Estimates, from a fitted model

Columns: ML-estimated CTE [10⁻⁶/K]; ML-estimated thermal conductivity κ [W m⁻¹ K⁻¹]
Kr₀.₉₆Hg₀.₀₄ = 49 2.51
Eu0.8Ca0.2Pb = 20 11.2
Ti6CoSbC4 [P63/mmc] = 10 12.2
Bi4Zr3O12 = 7.4 1.55
Nd3AsO7 = 9 1.69
Sn₄Rh = 15 16.7
Bi₅.₉₅Y₀.₀₅Te₂O₁₅ = 9 1.34
BaPrSi₂S₆ = 13 0.85
TiC0.93N0.07 = 8 38.8
CrFeCoSn = 14 5.4
Cu₆Te₁₀Pb = 12 3.63
BiNO₄ = 22 1.15
Mn(BO₂)₂ = 6.0 9.5
WC6S6 = 17 4.31
P6Pt5O22 = 11 10.7
CsRbSnF6 = 28 1.45